Properties predicted by machine learning for possibly hypothetical materials (not simulated directly).

When a Mg substitutional on La in La₂WO₆ (lanthanum tungsten oxide) in P2₁2₁2₁ is calculated with ML-r2SCAN with HSE06 band edges (remark: further charges may be stable), the transition level above valence band (+1/0) is 1.15 eV. When a (0001)-oriented surface of Ti₄Au₄N₃ (titanium gold nitride) in R3̄m is calculated with ML-RPBE, the adsorption energy of H by RPBE is 0.36 eV. We ran ML-rev-vdW-DF2 on Ca₃HfTa₃N₈ (calcium hafnium tantalum nitride) in R3̄m and found that its formation energy is -1.43 eV per atom. We ran ML-HSE on amorphous Al₂₆.₂Si₁₅.₄O₃₅N₂₃.₄ (remark: a learned potential made the glass) and found that its estimated gap with tail states is 4.16 eV.